Estimates for ideal, clean interfaces

ML-r2SCAN+rVV10 gives an α-Ta (100)/orthorhombic SiSe2 (010) stack (remark: this method failed a lab check: work of separation) a work of separation of 2.46 J/m2.
ML-r2SCAN+rVV10 predicts that Pm-3m Ti3InN(111) on Fm-3m CoSi2(111) has a work of separation of 3.58 J/m2.
ML-r2SCAN+rVV10 predicts that a hexagonal Cr2AlC (0001)/tetragonal Pd4Se (100) stack has a work of separation of 4.97 J/m2.
ML-r2SCAN+rVV10 predicts that a CrB-type NiB (111)/β-Mo2N (100) stack has a work of separation of 3.51 J/m2.
ML-r2SCAN+rVV10 gives a hexagonal MgTe (10-10)/hexagonal AcCl3 (10-10) stack a work of separation of 0.33 J/m2.
ML-r2SCAN+rVV10 gives a hexagonal Zn (0001)/α-GaGeTe (0001) stack (remark: this method failed a lab check: work of separation) a work of separation of 0.33 J/m2.
ML-r2SCAN+rVV10 predicts that a rutile IrO2 (100)/half-Heusler NdPdBi (110) stack (remark: this method failed a lab check: work of separation) has a work of separation of 3.03 J/m2.
ML-r2SCAN+rVV10 predicts that a tetragonal WSi2 (101)/orthorhombic As2SO6 (001) stack (remark: this method failed a lab check: work of separation) has a work of separation of 0.52 J/m2.